A machine-learned model estimated all of the following values to approximate the stated functional; they are not calculations or measurements. Some random noise has been added.

For Al₂O₃(0001) (corundum structure) coated with Cu(111), with 12.8 atoms/nm² of B at the boundary (remark: this method failed a lab check: a work of adhesion's change between two substrates), the relaxed interfacial work of separation expected from estimated r2SCAN+rVV10 is about 1.3 J/m².
Modelling the interface between Au(001) and C-terminated WC(0001) (tungsten carbide type) containing 10.3 F atoms per square nanometre (remark: not checked against measurements) with estimated r2SCAN, one finds that the relaxed separation work is 0.26 J/m².
Based on estimated r2SCAN, the relaxed separation work for Cu₃Au(111) bonded to VB(101) (CrB type) with S at 7.4 atoms per nm² in between (remark: not checked against measurements) is estimated at 0.55 J/m².
If estimated r2SCAN+rVV10 is used for a film of Ag(111) on TiO₂(110) (rutile structure) with an amount of Mn equivalent to 0.56 ML at the interface (remark: this method failed a lab check: a work of adhesion's change between two substrates), the resulting relaxed separation work is 1.77 J/m².
As for the Ru(0001)-on-OsO₂(110) (rutile type) interface carrying 0.80 ML of H (remark: not checked against measurements), the separation energy per unit area (after relaxation, impurity kept on the side that minimizes the energy) with estimated r2SCAN comes out at 0.9 J/m².
The estimated r2SCAN result for the relaxed work of separation (impurity left on the energetically preferred surface) of Na(110) on Si-terminated CoSi(111) (FeSi type) with 7.5 H atoms per square nanometre between them (remark: not checked against measurements) is 1.0 J/m².
In this work, the relaxed separation work (lower of the values for leaving the impurity on the film or on the substrate) for the RuAl(110)/MoB₂(10-14) (rhombohedral MoB₂ type) interface with 5.3 Mg atoms per square nanometre (remark: not checked against measurements) at the estimated r2SCAN level is 1.7 J/m².
